These calculated values have been blurred a little, so none is exact.

At the approximate HSE06+SOC level, the segregation energy E_seg from the bulk for the As impurity occupying Si site 8 in the amorphous Ti0.50Si0.50 contact film on Si (sample 1, neighbouring atoms: 7 Ti and 1 Si) is -1.44 eV.
For sample 2 of the contact of amorphous Pt0.50Si0.50 on silicon with Si replaced by P at plane 2, site 4 (4 Si neighbours), the segregation energy E_seg from the bulk expected from approximate r2SCAN (Ansatz, on VASP's structure, k points: 4, spin orbit: False) is about -1.15 eV.
Method: approximate HSE06+SOC; property: segregation energy E_seg from the bulk; structure: substitutional In on Ge site 4 of plane 3, with 2 Ge and 2 Si nearest neighbors, in sample 9 of an amorphous Ti0.50(Si,Ge)0.50 contact to Si0.5Ge0.5; value: -0.75 eV.
The approximate r2SCAN (VASP, relaxed) value of the segregation energy E_seg from the bulk for Se in a void of the film (site 2, with 3 Ti and 7 Si as neighbours) at a contact of amorphous Ti0.50Si0.50 on Si, wide sample 2 is -2.17 eV.
With the approximate r2SCAN (VASP, relaxed, spin orbit: False) functional, the segregation energy E_seg from the bulk for the Sn impurity occupying Si site 9 in the amorphous Ti0.62Si0.38 contact film on Si (sample 3, neighbouring atoms: 7 Ti and 2 Si) works out to about 0.7 eV.
Evaluating the segregation energy E_seg from the bulk for an atom of indium inserted among 4 Ti and 6 Si neighbours in a void of the amorphous Ti0.50Si0.50 contact film on Si (sample no. 3, site no. 1) with approximate r2SCAN (VASP, relaxed, spin orbit: False) gives about 0.33 eV.
Here the segregation energy E_seg from the bulk for Ga-doped a-Ti0.50(Si,Ge)0.50/Si0.5Ge0.5 contact sample 3 (dopant on Si site 1, layer 2, neighbors: 4 Si) is given by approximate r2SCAN (VASP, relaxed) as about -0.54 eV.
Our approximate r2SCAN (Ansatz, unrelaxed, cells: 2, k points: 3) estimate of the segregation energy E_seg from the bulk for the Si0.5Ge0.5/amorphous Ni0.50(Si,Ge)0.50 interface (sample 4) with P in place of Si at site 1 of layer 2 (neighboring atoms: 3 Ge and 1 Si) is -1.21 eV.
The short answer is that the approximate r2SCAN (Ansatz, unrelaxed) segregation energy E_seg from the bulk for the Si0.5Ge0.5/amorphous Ti0.50(Si,Ge)0.50 interface (sample 2) with Ga in place of Si at site 1 of layer 3 (neighboring atoms: 2 Ge and 2 Si) is about -0.63 eV.
Property: segregation energy E_seg from the bulk; system: wide sample 7 of the Si/amorphous Ti0.50Si0.50 junction with Si replaced by P at site 23 of the film (coordination shell of 7 Ti and 2 Si); approximate r2SCAN (Ansatz, on VASP's structure) value: about -0.6 eV.
Approximate r2SCAN (VASP, unrelaxed, k points: 3) predicts the segregation energy E_seg from the bulk for the P-doped a-Ti0.50Si0.50/Si contact (wide-cell sample 5, dopant on Si site 7 in plane 4, with 4 Si neighbors) to be -0.47 eV.
The segregation energy E_seg from the bulk for Se_Si at the a-Ti0.50Si0.50/Si contact (sample 11, plane 1, site 3, neighbours: 6 Ti, 2 Si), according to approximate r2SCAN (VASP, relaxed), is -1.93 eV.
Approximate HSE06+SOC segregation energy E_seg from the bulk for an amorphous Ti0.50(Si,Ge)0.50 contact to Si0.5Ge0.5 with Ge replaced by S in the film (site 8 of wide sample 3, neighbors: 4 Ti, 2 Ge): about -3.42 eV.
For the segregation energy E_seg from the bulk of C in a void of the film (site 3, with 1 Ti and 3 Si as neighbours) at a contact of amorphous Ti0.50Si0.50 on Si, sample 1, approximate HSE06+SOC yields about -0.04 eV.
For sample 3 of the contact of amorphous Mo0.33Si0.67 on silicon with Si replaced by Sn at plane 3, site 1 (4 Si neighbours), the approximate r2SCAN (VASP, relaxed, force limit: 0.01, spin orbit: False) segregation energy E_seg from the bulk is about 0.33 eV.
Method: approximate r2SCAN (VASP, relaxed, k points: 4); property: segregation energy E_seg from the bulk; structure: As_Si at the a-Ti0.50Si0.50/Si contact (sample 7, plane 1, site 3, neighbours: 4 Ti, 2 Si); value: -0.9 eV.
The segregation energy E_seg from the bulk for the Ge-site As impurity in the a-Ti0.62(Si,Ge)0.38 contact layer on Si0.5Ge0.5 (sample 1, site 7, coordination shell: 8 Ti, 1 Si), according to approximate r2SCAN (Ansatz, unrelaxed), is -1.49 eV.
In approximate r2SCAN (VASP, relaxed), the segregation energy E_seg from the bulk associated with the Sb impurity occupying Si site 5 in the amorphous Ti0.50Si0.50 contact film on Si (sample 9, neighbouring atoms: 7 Ti and 1 Si) is about -0.40 eV.
